C12H28N2O4Pd (space group P-1) by ML-r2SCAN+rVV10 -> enthalpy of formation -0.30 eV atom⁻¹
La3AuN (space group Cmcm) by ML-r2SCAN -> room-temperature resistivity 131 μΩ-cm
KPSe2S (space group Immm), evaluated at temperature T = 300 K by ML-r2SCAN+rVV10 -> lattice thermal conductivity κl in the absence of isotopic disorder 0.58 W/m-K
Pd2Ag9Cu6Ga3Zn16 (space group P-62m) by ML-r2SCAN -> Drude plasma frequency 6.20 eV
W2CaO6 (space group C2/m) by ML-r2SCAN+U (remark: without LO-TO splitting) -> highest optical phonon frequency at Γ 783 cm⁻¹
In3Sc (space group Pm-3m), In_Sc + Sc_In antisite pair, charge: 0 by ML-r2SCAN -> close anti-site pair energy 1.72 eV
Rh2Pd6CuZnBa8 (space group C2) by ML-r2SCAN -> bulk modulus K 37.1 GPa
Al4Fe (111) (space group P4/mmm) by ML-r2SCAN -> E_surf 1.19 J m-2
Mg2SiSnGeO7 (space group P42/mnm) by ML-r2SCAN -> predicted band gap Eg 2.91 eV
Fm-3m CaF2(111) on F-43m CdTe(110) by ML-r2SCAN+rVV10 with HSE06 band edges -> valence band offset (CaF2 relative to CdTe) -4.59 eV
BaTeSe2 (space group P-421m), (101) surface, from the bulk band edges by ML-HSE06 -> ionization energy 5.15 eV
amorphous Zn82W10Hf8 oxide by ML-r2SCAN+rVV10 (remark: a learned potential made the glass) -> tensile modulus 88 GPa
interface between Nb(110) and β-YF3-structured YF3(001) by ML-r2SCAN+rVV10 with HSE06 band edges -> n-type barrier height 3.41 eV
InVO4 (space group Cmcm), Sn on In's site by ML-r2SCAN with HSE06 band edges (remark: further charges may be stable) -> (+/0) thermodynamic transition level above the valence band edge 3.85 eV
Ag2PtCa8 (11-1) (space group C2/m) by ML-r2SCAN -> E_surf 0.55 J m-2
amorphous Si25.4Y7.1La4.9O50.8N11.9 by ML-HSE06 (remark: a learned potential made the glass) -> predicted gap with tail states 4.75 eV